Estimates for ideal, clean interfaces

## trigonal BeF2(10-10) grown on orthorhombic BeSiN2(010)
ML-predicted r2SCAN+rVV10 results
work of separation (WoS): 2.3 J/m2

## Y(0001) on NaTaO3(010) (orthorhombic perovskite structure)
ML-predicted r2SCAN+rVV10 results
remark: this method failed a lab check: a work of adhesion's change between two substrates
interfacial cleavage energy: 1.25 J/m2